Machine-learning estimates, not calculations

We ran ML-estimated HSE06 on interstitial molybdenum (Mo_i) diffusion in CdTe (doubly positive) and found that its migration barrier is 1.04 eV.

When the strontium–hafnium complex (Sr_Al–Hf_Al) in θ-Al2O3 is calculated with estimated HSE06, the association energy (energy cost of separating the pair) for Fermi level at the valence band maximum is -0.18 eV.

We ran surrogate HSE06 on the lithium–chlorine complex (Li_i–Cl_i) in tetragonal GeO2 and found that its association energy (energy cost of separating the pair) for Fermi level at the conduction band minimum is 0.99 eV.

We ran ML-predicted r2SCAN on interstitial boron (B_i) diffusion in tetragonal ZrO2 (singly negative) and found that its migration barrier is 1.62 eV.

When interstitial molybdenum (Mo_i) diffusion in zinc-blende ZnS (singly positive) is calculated with ML-estimated r2SCAN, the migration barrier is 1.01 eV.

When the lithium–phosphorus complex (Li_i–P_Si) in zinc-blende Si0.5Ge0.5 (compositionally ordered alloy) is calculated with ML-HSE06, the association energy (energy cost of separating the pair) for neutral defects is 0.15 eV.

When the potassium–boron complex (K_i–B_La) in rhombohedral perovskite LaAlO3 is calculated with ML-HSE06, the association energy (energy cost of separating the pair) for B_La[2+] + K_i[+] ⇌ (B_La-K_i)[3+] is 0.68 eV.

We ran ML-estimated HSE06 on the tellurium–carbon complex (Te_O–C_O) in rutile SnO2 in #136 (remark: shallow levels aren't counted) and found that its transition level (2+/0) above Ev is 2.5 eV.

When the yttrium–lanthanum complex (Y_Al–La_Al) in AlN is calculated with ML-HSE06, the association energy (energy cost of separating the pair) for Fermi level in the middle of the gap is -0.04 eV.

When the lithium–tungsten complex (Li_i–W_Ga) in GaAs is calculated with surrogate HSE06 (remark: shallow levels aren't counted), the donor level (+/0) above Ev is 0.91 eV.

We ran surrogate HSE06 on the nickel–carbon complex (Ni_i–C_Sb) in GaSb and found that its association energy (energy cost of separating the pair) for C_Sb[−] + Ni_i[0] ⇌ (C_Sb-Ni_i)[−] is 0.25 eV.

We ran surrogate HSE06 on the carbon–silver complex (C_Si–Ag_Si) in β-Si3N4 and found that its association energy (energy cost of separating the pair) for Ag_Si[0] + C_Si[0] ⇌ (Ag_Si-C_Si)[0] is 1.49 eV.

When the chromium–indium complex (Cr_i–In_Be) in wurtzite BeO is calculated with ML-HSE06, the association energy (energy cost of separating the pair) for In_Be[+] + Cr_i[3+] ⇌ (In_Be-Cr_i)[4+] is -2.02 eV.

When the phosphorus–arsenic complex (P_O–As_Si) in α-quartz SiO2 in #154 is calculated with ML-HSE06 (remark: shallow levels aren't counted), the transition level (0/2−) above Ev is 5.93 eV.

We ran ML-predicted HSE06 on the lithium–rhenium complex (Li_i–Re_Ga) in GaN (remark: shallow levels aren't counted) and found that its double donor level (2+/+) above Ev is 1.96 eV.

We ran ML-r2SCAN on N migration by the interstitial mechanism in Nb in Im-3m (bcc) and found that its migration barrier is 1.36 eV.

When interstitial antimony (Sb_i) diffusion in zircon-type ZrSiO4 (net charge +5) is calculated with surrogate HSE06, the migration barrier is 2.05 eV.

When interstitial titanium (Ti_i) diffusion in bulk 2H-WSe2 (doubly positive) is calculated with estimated r2SCAN, the migration barrier is 1.6 eV.

We ran estimated HSE06 on the copper–scandium complex (Cu_i–Sc_Hf) in polar orthorhombic HfO2 in #29 (remark: shallow levels aren't counted) and found that its donor level (+/0) below Ec is 3.51 eV.

We ran estimated HSE06 on the potassium–aluminum complex (K_Hf–Al_Hf) in zircon-type HfSiO4 and found that its association energy (energy cost of separating the pair) for Al_Hf[−] + K_Hf[+] ⇌ (Al_Hf-K_Hf)[0] is 1.64 eV.

When the silicon–phosphorus complex (Si_Zr–P_Zr) in ordered Hf0.5Zr0.5O2 in #7 (compositionally ordered alloy) is calculated with surrogate HSE06 (remark: shallow levels aren't counted), the transition level (−/3−) above Ev is 4.99 eV.

We ran ML-estimated r2SCAN on diffusion of silicon-site magnesium via silicon vacancies in Si (net charge 0) and found that its migration barrier is 1.95 eV.

When As on O's site next to interstitial F in α-SnO in P4/nmm is calculated with ML-HSE06, the association energy (energy cost of separating the pair) for As_O[−] + F_i[+] ⇌ (As_O-F_i)[0] is 0.76 eV.

We ran ML-estimated HSE06 on the strontium–magnesium complex (Sr_Cu–Mg_Cu) in Cu2O in #224 and found that its association energy (energy cost of separating the pair) for Mg_Cu[−] + Sr_Cu[+] ⇌ (Mg_Cu-Sr_Cu)[0] is 0.88 eV.